# Predictions of a model fitted to DFT for known or invented materials (not first-principles results)

Calculations on amorphous GeAsSbSe (atomic ratio Ge:As:Sb:Se = 9:7:6:78) with an ML model of a learned potential yield a density of 4.3 g/cm³. Calculations on CoZnAsCl [Pna21] with ML-r²SCAN yield a shear modulus of 12 GPa. With ML-r2SCAN+rVV10 with HSE06 band edges, we obtain for Ti (0001)/WO$_3$ (001) an electron barrier of 0.1 eV. Calculations on Li$_2$SiCl$_6$ [P2$_1$/c] (temp. 300 K) with ML-r²SCAN yield an isotopically pure lattice thermal conductivity of 0.9 W/(m K). With ML-r2SCAN+rVV10 with HSE06 band edges, we obtain for a Sn (101) contact to monolayer ZrNCl (remark: this method failed a lab check) an electron barrier of 0.2 eV. Calculations on RhTa$_2$O$_6$ [C2/m] with ML-r2SCAN+rVV10 yield a plasma frequency of 1.9 eV. With ML-r2SCAN with HSE06 band edges, we obtain for the I self-interstitial (I$_{\mathrm{i}}$) in RbSbIF$_3$ [P$\bar{1}$] (remark: further charges may be stable) a transition level above valence band (0/-1) of 1.5 eV. With ML-r2SCAN+rVV10, we obtain for Sn$_{16}$H$_{12}$P$_2$O [P1] an electron effective mass of 0.5 electron masses. With ML-r2SCAN+rVV10 with HSE06 band edges, we obtain for Fm-3m Co(100) on Pnna GeAsSe(001) (remark: this method failed a lab check) an electron barrier of 1.2 eV. With ML-r2SCAN+rVV10, we obtain for the (100) surface plane of Cs$_2$Sr$_3$Mn$_4$O$_{13}$H$_2$ [Fmm2] an ionization energy of 2.9 eV. With ML-r²SCAN, we obtain for LaTmUReCl4O4 [P4mm] a mean linear thermal expansion at 300 K of 10 ppm/K. With ML-r2SCAN+rVV10, we obtain for amorphous Ti50Hf39Sr11 oxynitride with 30% N (remark: a learned potential made the glass) a Young's modulus of 135 GPa. With ML-r²SCAN, we obtain for the (107) surface plane of NbTi$_4$O [I$\bar{4}$m2] a work function of 3.8 eV. With ML-r²SCAN, we obtain for the interchange of one Co atom and one V atom in InCoV [Pnma] (charge: 0) an energy to exchange two nearby atoms of 0.8 eV. With ML-r²SCAN, we obtain for Hf3NiMn3Co2 [I-4] a shear modulus of 70 GPa. With ML-HSE, we obtain for the (201) surface of Ba4NiO5 [P4/nmm] (from the bulk band edges) an ionization energy of 3.7 eV. Calculations on RuLaSi$_3$ [I4mm] with ML-r²SCAN yield a plasma frequency of 4.1 eV. With ML-r2SCAN+rVV10, we obtain for Cd(0001) on Mo5Si3(101) (W5Si3 structure) (remark: this method failed a lab check) a work of separation of 2.0 J/m². With ML-r2SCAN+rVV10 with HSE06 band edges, we obtain for cubic GaP (100) with a tetragonal CuGaTe$_2$ (110) overlayer a valence offset (film less substrate) of 0.6 eV. Calculations on Mn2AlC [P63/mmc] with ML-r²SCAN yield a plasma frequency of 2.9 eV. With ML-r²SCAN, we obtain for Sn$_7$HfO$_{16}$ [I$\bar{4}$m2] an electronic permittivity of 4.0. With ML-r²SCAN, we obtain for the (110) surface plane of Ag$_4$LaCa [F$\bar{4}$3m] an adsorption energy of CH3 by r2SCAN of 0.2 eV. Calculations on the (107) surface plane of PdRh$_2$Mg$_5$ [I4/mmm] with ML-r²SCAN yield a surface energy of 1.3 J/m². Calculations on orthorhombic PbZrO$_3$ (001) with a cubic NaCl (100) overlayer with ML-r2SCAN+rVV10 with HSE06 band edges yield a valence offset (film less substrate) of -1.1 eV. Calculations on amorphous Fe63B33W4 with ML-r²SCAN (remark: a learned potential made the glass) yield a density of 7.9 g/cm³. With ML-HSE, we obtain for AgN6H8S4·2H2O [P-1] a predicted band gap of 1.7 eV. Calculations on C13H15N3O2S [C2] with ML-r2SCAN+rVV10 yield a formation energy of -0.1 eV per atom. Calculations on P6/mmm BaAg5(0001) on Pnma Sr3SiO(010) with ML-r2SCAN+rVV10 with HSE06 band edges (remark: this method failed a lab check) yield an electron barrier of 0.8 eV. With ML-r2SCAN+rVV10 with HSE06 band edges, we obtain for a fcc Cu (100) contact to orthorhombic Sb$_2$S$_3$ (101), coincidence cell 2 (remark: this method failed a lab check) an electron barrier of 0.7 eV. With ML-r2SCAN+rVV10 with HSE06 band edges, we obtain for monolayer PdSe2 on VN(100) (remark: this method failed a lab check) an electron barrier of 0.6 eV. With ML-HSE, we obtain for TaAcCa$_2$O$_6$ [P2$_1$] a predicted band gap of 5.8 eV. Calculations on the (10$\bar{1}$1) surface plane of Al$_2$GaCu$_3$ [P6$_3$/mmc] with ML-r²SCAN yield a surface energy of 1.2 J/m².